| formula | space group | functional | plasma energy [eV] |
|---|---|---|---|
| Sr4Li3MnO12 (strontium lithium manganese oxide) | P4/mmm | ML-r2SCAN+U | 1.69 |